ML estimates for materials that may not exist (not calculations).

With ML-r²SCAN, we obtain for amorphous SiO2/HfO2 with an oxide layer of 50% Ga and 50% Li (remark: a learned potential made the glass; this method failed a lab check; the HfO2 is largely crystalline) a Vt shift of -0.53 V.

With ML-r²SCAN, we obtain for amorphous SiO2/HfO2 with an oxide layer of 75% Dy and 25% Rb (remark: a learned potential made the glass; this method failed a lab check; the HfO2 is largely crystalline) a Vt shift of -0.80 V.

Calculations on the amorphous SiO2/HfO2 interface modified by an oxide layer of 75 at.% Rb and 25 at.% Yb on a cation basis with ML-r²SCAN (remark: a learned potential made the glass; this method failed a lab check; the HfO2 is largely crystalline) yield a Vt shift of -1.75 V.

Calculations on the amorphous SiO2/HfO2 interface modified by an oxide layer of 50 at.% Sm and 50 at.% Mo on a cation basis with ML-r²SCAN (remark: a learned potential made the glass; this method failed a lab check; the HfO2 is largely crystalline) yield a Vt shift of -0.32 V.

Calculations on the amorphous SiO2/HfO2 interface modified by an oxide layer of 75 at.% Ce and 25 at.% W on a cation basis with ML-r²SCAN (remark: a learned potential made the glass; this method failed a lab check; the HfO2 is largely crystalline) yield a Vt shift of -0.49 V.

With ML-r²SCAN, we obtain for the amorphous SiO2/HfO2 interface modified by an oxide layer of 50 at.% Mo and 50 at.% Sn on a cation basis (remark: a learned potential made the glass; this method failed a lab check; the HfO2 is largely crystalline) a Vt shift of -0.17 V.

With ML-r²SCAN, we obtain for the amorphous SiO2/HfO2 interface modified by an oxide layer of 50 at.% Gd and 50 at.% Ta on a cation basis (remark: a learned potential made the glass; this method failed a lab check; the HfO2 is largely crystalline) a Vt shift of -0.21 V.

Calculations on SiO2/HfO2 (amorphous, dipole layer: U oxide) with ML-r²SCAN (remark: a learned potential made the glass; this method failed a lab check; the HfO2 is largely crystalline) yield a Vt shift of -0.26 V.